Output of a DFT surrogate for real and hypothetical materials (not calculations):

formula & symmetry & method & estimated band gap [eV] \\
\hline
monoclinic Ca2GdTaO6 & P21/c, #14 & ML-HSE06 hybrid DFT & 5.51 \\
monoclinic Mg6OS5 & C2/m, #12 & ML-HSE06 hybrid DFT & 4.13 \\
orthorhombic Sr3Sn3CF22 & Pbcm, #57 & ML-HSE06 hybrid DFT & 6.93 \\
Ag3In(SbO4)2 & C2/m & ML-HSE06 hybrid DFT & 1.44 \\
monoclinic B4H5CdN2O4P & P21/c, #14 & ML-HSE06 hybrid DFT & 5.57 \\
triclinic Ge8Te7O & P-1, #2 & ML-HSE06 hybrid DFT & 0.71 \\
triclinic Cs2Na2IrO4 & P-1, #2 & ML-HSE06 hybrid DFT & 2.38 \\
trigonal Sr3Sc2Pt3F24 & P3c1, #158 & ML-HSE06 hybrid DFT & 4.77 \\